Output of a DFT surrogate

Q: What does ML-r²SCAN give for Gd5Si3 on diamond(111)?
A: The interface energy per unit area is 2.95 J m⁻².

Q: What does ML-r²SCAN give for BaMgGaSi2Au18 [#10]?
A: The estimated VBM–CBM gap is 0.00 eV.

Task: estimate the ML-HSE06 with spin–orbit coupling result for the GaAs1−xPx (x = 0.5625)–GaAs1−xPx (x = 0.1875) heterointerface grown on MgS0.9375Te0.0625(001) (remark: this method failed a lab check).
Answer: valence band offset of GaAs0.4375P0.5625 with respect to GaAs0.8125P0.1875 -0.11 eV

Q: What does ML-HSE06 give for the (-112) face of TaSm3O7 [#2] (from the bulk band edges) (remark: 4f levels left out)?
A: The ionisation energy is 7.19 eV.

Q: What does ML-r2SCAN+U and HSE06 give for MoKMgO4 [#74]?
A: The static relative permittivity is 12.1.

Q: What does ML-r2SCAN+rVV10 give for AcNaPo2 [#166]?
A: The ΔHf is -1.41 eV per atom.

Task: estimate the ML-r2SCAN with HSE06 band edges result for AlSb(110) with a Hf5Ge3 overlayer (remark: this method failed a lab check).
Answer: Schottky barrier to the conduction band 0.84 eV

Task: estimate the ML-r2SCAN+rVV10 result for amorphous Sn14Se86 (remark: a learned potential made the glass).
Answer: density 4.48 g cm⁻³

Q: What does ML-r²SCAN give for TiZr3Mg [#43]?
A: The ρ(300 K) is 125 μΩ-cm.

Q: What does ML-HSE06 give for HgHf2Ca2O7 [#14]?
A: The estimated VBM–CBM gap is 3.77 eV.

Task: estimate the ML-r2SCAN, quasi-harmonic to first order result for NiFe [#166].
Answer: r²SCAN orientation-averaged coefficient of linear thermal expansion at 300 K 12.7 ppm/°C

Task: estimate the ML-r²SCAN result for Al4Sc [#127].
Answer: ρ(300 K) 16.4 μΩ-cm